# Machine-learning estimates for known or invented materials (not calculations)

V₁₂Ge₃As (Pmmm, No. 47) by ML-r²SCAN -> plasma frequency ωp 2.74 eV
Ti₃Cr₂Ni₄ (P1̄, No. 2) by ML-r²SCAN -> plasma frequency ωp 2.07 eV
MgZrCoIr (F4̄3m, No. 216) by ML-r²SCAN -> plasma frequency ωp 3.07 eV
CsGa2F6 (Fd-3m) by ML-r²SCAN -> plasma frequency ωp 2.60 eV